Estimates only: a machine-learned model predicted what each named method would give, and no value below is a calculation or measurement. Some random noise has been added.

Note on the Sr(111)/N-terminated Ta2N(-12-11) junction incorporating 8.8e14 Al atoms per square centimetre (remark: this method has passed no lab check, and failed one on pairs that react): relaxed interfacial work of separation with surrogate r2SCAN+rVV10 is 2.1 J/m^2.
According to surrogate r2SCAN+rVV10, the work of adhesion (energy per area to part the interface into relaxed surfaces, leaving the impurity where the energy is lower) for Co(0001) bonded to TiC(110) with O at 0.40 monolayer coverage in between (remark: this method has passed no lab check, and failed one on pairs that react) equals 1.9 J/m^2.
When Rh(111) on Si-terminated La2SiO5(010) with a sheet density of 8.1e14 H atoms per cm² between them (remark: not checked against measurements) is treated with surrogate DFT (r2SCAN), the interfacial work of separation (both surfaces relaxed, impurity retained by the one that binds it more strongly) is 0.5 J/m^2.
The interfacial work of separation (both surfaces relaxed, impurity retained by the one that binds it more strongly) that surrogate r2SCAN+rVV10 assigns to W(110) on HfC(001) with 8.2 S atoms per square nanometre where the two meet (remark: this method has passed no lab check, and failed one on pairs that react) is 0.4 J/m^2.
Evaluating the relaxed interfacial work of separation for a layer of Au(001) on a substrate of V-terminated VB2(0001) with 5.4 atoms/nm² of Zr sandwiched between them (remark: this method has passed no lab check, and failed one on pairs that react) with surrogate r2SCAN+rVV10 gives 4.19 J/m^2.
What does surrogate r2SCAN+rVV10 give for the film-substrate work of separation (including relaxation, with the impurity remaining on the surface where it is more stable) of the Zn(0001)/Ta2C(01-12) interface with O at a coverage of 1/2 ML (remark: this method has passed no lab check, and failed one on pairs that react)? 0.6 J/m^2.
Turning to LaAlO3(11-20) coated with TiN(001), with 8.7 atoms of S per square nanometre at the boundary (remark: not checked against measurements), the surrogate DFT (r2SCAN) work of separation (relaxed, with the impurity staying on whichever surface gives the lower energy) amounts to 0.2 J/m^2.
Surrogate DFT (r2SCAN) predicts the relaxed film-substrate work of separation for Ru(0001)/YVO4(100) with 0.14 ML of Ti between film and substrate (remark: not checked against measurements) to be 1.1 J/m^2.
Result for the Pd(001)/PdCoO2(01-12) stack with Zr at an areal density of 10.2 nm^-2 between the layers (remark: not checked against measurements), surrogate DFT (r2SCAN) level, impurity-modified work of separation: 2.53 J/m^2.
The surrogate r2SCAN+rVV10 functional places the interfacial work of separation for TaN-terminated Ta2N(11-21) coated with TiAl(101), with 13.7 atoms/nm² of Mg at the boundary (remark: this method has passed no lab check, and failed one on pairs that react) at 2.0 J/m^2.
The surrogate DFT (r2SCAN) prediction for the work of separation (relaxed separated slabs minus the joined interface, per unit area, with the impurity on its preferred side) of Cu(111) bonded to ZrN(110) with 10.1 atoms of N per square nanometre in between (remark: not checked against measurements) is 2.9 J/m^2.
